Surrogate-model predictions

At the estimated HSE06 level, a complex of an interstitial Li atom and Al occupying one C site at nearest-neighbour separation in diamond (C) (remark: shallow levels aren't counted) shows a ε(+1/0) above the valence band maximum of 0.29 eV.
According to ML-HSE06, Hf occupying one In site immediately neighbouring Be on the Zn sublattice in crystalline InGaZnO4, with Ga and Zn ordered in rows (remark: shallow levels aren't counted) has a ε(+2/+1) − E_V of 0.05 eV.
At the ML-predicted HSE06 level, Fe at an interstitial site adjacent to an extra H atom between lattice sites in β-Si3N4 (remark: shallow levels aren't counted) shows a 0/-1 thermodynamic level (from VBM) of 4.21 eV.
At the ML-estimated HSE06 level, the nearest-neighbour configuration of the N interstitial and an extra Mn atom between lattice sites in HfZrO4 in Pc (an ordered alloy) (remark: shallow levels aren't counted) shows a transition level above valence band (+3/+2) of 1.97 eV.
At the estimated HSE06 level, Al on B's site next to In on B's site in bulk hexagonal BN (remark: shallow levels aren't counted) shows a E(-1/-2) − E_VBM of 4.91 eV.
At the surrogate HSE06 level, a complex of Sn substituting for Ga and a Ni_i interstitial in wurtzite GaN in P63mc (remark: shallow levels aren't counted) shows a thermodynamic charge transition level (+2/+1) from the valence band of 1.21 eV.
At the ML-predicted HSE06 level, the Ge_Al substitutional defect directly beside Fe occupying one Al site in sapphire (Al2O3) (remark: shallow levels aren't counted) shows a (0/-2) level measured from the valence band maximum of 6.02 eV.
At the ML-HSE06 level, the Al_Hf-Cu_Hf pair in monoclinic HfO2 (remark: shallow levels aren't counted) shows a -3/-4 level relative to the VBM of 3.42 eV.
According to estimated HSE06, Ni at an interstitial site immediately neighbouring one Lu atom in place of a host La atom in hexagonal La2O3 in P-3m1 (remark: shallow levels aren't counted) has a -1/-2 charge-state transition energy above the VBM of 5.05 eV.
At the estimated HSE06 level, the B-on-C substitution directly beside a single Au atom replacing Si in 4H-SiC (remark: shallow levels aren't counted) shows a transition level above valence band (-1/-2) of 1.69 eV.
According to surrogate HSE06, interstitial H beside Ga at an Al site in wurtzite AlN (remark: shallow levels aren't counted) has a transition level for +1/-1 relative to the VBM of 3.28 eV.
According to surrogate HSE06, P on O's site next to Te on O's site in monoclinic ZrO2 (remark: shallow levels aren't counted) has a -1/-2 thermodynamic level (from VBM) of 5.18 eV.
At the surrogate HSE06 level, magnesium substituting for tin beside substitutional indium on the tin sublattice in rutile SnO2 (remark: shallow levels aren't counted) shows a (-1/-2) level measured from the valence band maximum of 1.52 eV.
At the ML-estimated HSE06 level, the Be_Si-F_i complex in α-quartz SiO2 (remark: shallow levels aren't counted) shows a ε(+1/0) above the valence band maximum of 0.74 eV.
At the ML-predicted HSE06 level, the Ca_Zn-Ti_Zn pair in zinc-blende ZnTe (remark: shallow levels aren't counted) shows a +1/0 level, VBM-referenced of 0.82 eV.
At the estimated HSE06 level, In on Si's site next to Zn on Si's site in silicon (remark: shallow levels aren't counted) shows a transition level above valence band (+1/0) of 0.01 eV.
At the surrogate HSE06 level, a nearest-neighbor pair of a Ga_Ca substitution and Al at a Ca site in CaF2 in Fm-3m (remark: shallow levels aren't counted) shows a 0/-1 level relative to the VBM of 8.53 eV.
At the surrogate HSE06 level, a complex of a Si atom occupying a Sr site and a Be atom at an interstitial site in tetragonal SrTiO3 (remark: shallow levels aren't counted) shows a E(+4/+2) − E_VBM of 2.91 eV.